Estimates only: a machine-learned model predicted what each named method would give, and no value below is a calculation or measurement. Some random noise has been added.

Our ML-HSE06 estimate of the pair dissociation energy (energy needed to split the neutral pair into isolated neutral defects) for the 1NN complex of the Cl-on-C substitution with Te at a site normally held by C in 4H-SiC is -0.23 eV.
The ML-r2SCAN prediction for the segregation energy per atom (most stable interface position minus a position inside the semiconductor) of substitutional Sb placed at the Pt3Ga-on-Si(001) interface (remark: an idealized interface) is about -0.63 eV.
Here the neutral complex binding energy for the Au_Si substitutional defect and the In_Si substitutional defect on neighbouring sites in SiGe, ordered as zinc blende (the real alloy is random) is given by ML-HSE06 as 0.6 eV.
If ML-HSE06 is used for the first-neighbour pair formed by substitutional Sc on the Sn site and F on the O sublattice in litharge-type SnO, the resulting pair dissociation energy (energy needed to split the neutral pair into isolated neutral defects) is about 0.3 eV.
The ML-r2SCAN+rVV10 functional places the work of separation for a film of Fe(110) on Pd-ended delafossite-type PdCoO2(0001) with S at a dose of 7.3e14 cm^-2 at the interface (remark: this method has passed no lab check, and failed one on pairs that react) at 3.0 J/m2.
Note that the ML-r2SCAN work of separation (relaxed, with the impurity staying on whichever surface gives the lower energy) for Sb(0001) on Nb-ended NbB2(0001) (aluminium diboride structure) with 6.5e14 Cl atoms per square centimetre where the two meet (remark: not checked against measurements) is about 0.1 J/m2.
Property: pairing energy (isolated neutral defects minus neutral pair, positive if bound); system: one As atom in place of a host Se atom immediately neighbouring N on the Se sublattice in ZnSe; ML-HSE06 value: about 0.6 eV.
Evaluating the defect-pair binding energy for the first-neighbour pair formed by a single O vacancy and the Zn-on-Sc substitution in Sc2O3 (remark: all defects neutral) with ML-HSE06 gives 4.21 eV.
[ML-r2SCAN+rVV10] The relaxed interfacial work of separation for IrO2(110) (rutile structure) coated with Au(001), with a sheet density of 6.3e14 N atoms per cm² at the boundary (remark: this method has passed no lab check, and failed one on pairs that react) is 1.4 J/m².
Applied to a film of Sn(100) on SiC(11-20) (4H structure) with an amount of Cl equivalent to 2/3 ML at the interface (remark: not checked against measurements), ML-r2SCAN gives the relaxed adhesion energy (work per area to split the interface, minimized over which surface keeps the impurity) as 0.5 J/m².
The ML-r2SCAN result for the relaxed separation energy per unit area of the Mg(0001)/rock salt-type TiN(001) stack with F at a coverage of 1.22 ML between the layers (remark: not checked against measurements) is 0.6 J/m².
